# Learned estimates of DFT results (not calculations)

ML-DFT (r2SCAN) run on interface between Ir3Co and amorphous hafnium oxide, interfacial oxygen 7 nm⁻² (remark: a learned potential made the glass; this method failed a lab check) finished: gate electrode EWF = 5.75 eV
ML-r²SCAN+rVV10 with HSE06 band edges run on P-3m1 MgBr2(0001) on Fd-3m Si(111) finished: valence band lineup (MgBr2 measured from Si) = -2.90 eV
ML-DFT (r2SCAN) run on amorphous Hf40Nb31Co29 (remark: a learned potential made the glass; the modulus is about 15% above a fully relaxed glass's) finished: E = 101 GPa
ML-DFT (r2SCAN) run on yttrium dodecaboride/Ga2AsSb(001) Schottky junction finished: specific interfacial energy = 1.49 J/m²